Q: What does ML-r²SCAN give for K2Mg3Mo6O16 (P-3m1)?
A: The electron DOS effective mass is 11.4 mₑ.

Q: What does ML-r2SCAN+rVV10 give for C2Na6CaO6 (P21/c)?
A: The electron DOS effective mass is 0.63 mₑ.

Task: estimate the ML-r²SCAN result for GaCr3VSe8 (Cm).
Answer: electron DOS effective mass 3.0 mₑ

Q: What does ML-r²SCAN give for ZnBi2 (P43212)?
A: The electron DOS effective mass is 0.51 mₑ.

Q: What does ML-r2SCAN+rVV10 give for C18H18Bi2Br6S4 (P-1)?
A: The electron DOS effective mass is 2.8 mₑ.

Task: estimate the ML-r2SCAN+U result for ordered In0.5Ga0.5WO4 (P-3m1).
Answer: electron DOS effective mass 6.1 mₑ

Q: What does ML-r2SCAN+rVV10 give for Cs2SnCl6 (Fm-3m)?
A: The electron DOS effective mass is 0.59 mₑ.

Q: What does ML-r²SCAN give for Ba2CaO3 (P-3m1)?
A: The electron DOS effective mass is 1.15 mₑ.